According to ML-r2SCAN+rVV10, a TaNi$_{2}$(110)/BAs(110) stack has an interface dipole of -0.17 eV. According to ML-r2SCAN+rVV10, Fm-3m NaI(100) on R-3 CaPdF6(01-12) has an interface dipole of -0.97 eV. At the ML-r2SCAN+rVV10 level, a CaTe(100)/ZnSnF$_{6}$(11-20) stack shows an interface dipole of -1.60 eV. At the ML-r2SCAN+rVV10 level, a HfO$_{2}$(001) [Pbca]/Ga$_{2}$Se$_{3}$(010) stack shows an interface dipole of -0.02 eV.